Estimated by a model fitted to DFT

crystal & functional & remark & work of separation per unit area [J m-2] \\
\hline
F-43m NiMnSb(100) on I41/amd Mg2NF(001) & surrogate r²SCAN+rVV10 & this method failed a lab check: work of separation & 2.1 \\
HoHg(110) on an YPt$_2$(110) substrate & surrogate r²SCAN+rVV10 & - & 3.1 \\